Estimates only: a machine-learned model predicted what each named method would give, and no value below is a calculation or measurement. Some random noise has been added.

The ML-predicted r2SCAN relaxed film-substrate work of separation for the In(101)/molybdenum disilicide-type WSi2(001) stack with an amount of N equivalent to 0.89 ML between the layers (remark: not checked against measurements) is 0.66 J/m2.
The ML-predicted r2SCAN value of the work of separation (relaxed separated slabs minus the joined interface, per unit area, with the impurity on its preferred side) for an overlayer of Cu(111) on rock salt-type LiF(110) with 7.2 C atoms per square nanometre at the buried interface (remark: not checked against measurements) is 0.3 J/m2.
We report the ML-predicted r2SCAN interfacial work of separation (both surfaces relaxed, impurity retained by the one that binds it more strongly) for Al(001) on ζ-Fe2N-type Mo2C(110) with 8.4 atoms/nm² of Mg between them (remark: not checked against measurements) as 1.94 J/m2.
[ML-predicted r2SCAN] The segregation energy (minimum dopant energy over interface sites minus its energy within the semiconductor) for As at a site normally held by Si where V meets SiGe(110) (remark: an idealized interface) is -1.0 eV.
ML-predicted HSE06 puts the binding energy (energy released when two neutral defects form a neutral pair) for the nearest-neighbour configuration of the H_i defect and the F_O substitutional defect in polar orthorhombic HfO2 at 0.5 eV.
Turning to an interstitial Mo atom adjacent to a single H atom replacing Ge in germanium, the ML-predicted HSE06 pairing energy (isolated neutral defects minus neutral pair, positive if bound) amounts to 2.04 eV.
For a pair of adjacent defects in monolayer WSe2 comprising one Ta atom adsorbed on the sheet and C occupying one Se site, the neutral-pair binding energy (positive when the pair is more stable than its separate neutral parts) at the ML-predicted HSE06 level of theory is 1.70 eV.
With ML-predicted HSE06, the neutral-pair binding energy for one Pd atom in place of a host Si atom as a nearest neighbour of a vacancy on the O sublattice in ZrSiO4 (I41/amd) is about 5.5 eV.
What does ML-predicted HSE06 give for the binding energy (neutral pair relative to its separate neutral parts, positive if bound) of vanadium on the Si sublattice and a single Y atom replacing Ge on neighbouring sites in SiGe (F-43m)? 3.6 eV.
With exchange and correlation described by ML-predicted r2SCAN, the work of separation after relaxation for the Bi(0001)/Sc2O3(110) (bixbyite structure) stack with B at a coverage of 0.88 ML between the layers (remark: not checked against measurements) is 0.4 J/m².
For the neutral-pair binding energy (positive when the pair is more stable than its separate neutral parts) for the 1NN complex of Ni occupying one Ge site with one B atom in place of a host Si atom in SiGe (F-43m), the ML-predicted HSE06 value is -0.6 eV.
Within ML-predicted r2SCAN, the segregation energy (minimum dopant energy over interface sites minus its energy within the semiconductor) for an interstitial Sc atom at the interface between Na and Ge(111) (remark: an idealized interface) comes to -1.2 eV.
